Estimates, from a fitted model

Columns: ML-estimated highest phonon frequency [cm⁻¹]; ML-estimated formation enthalpy [eV/atom]; ML-estimated bulk modulus B [GPa]; ML-estimated elastic modulus [GPa]
TaCl2O = 745 -2.1 41 71
GdAs0.08P0.92 = 266 -1.7 90 133
ErH2O2 = 2969 -2.3 80 110
V4GaTe8 = 282 -0.51 56 63
Ce4Ni4BiN5 = 616 -1.1 130 161
Ba2Fe0.13Cu0.87SeO6 = 816 -2.0 76 91
Pd2CaOsO6 (space group Fm-3m) = 732 -1.4 160 144
KBH8O7 = 3554 -1.4 26 33.5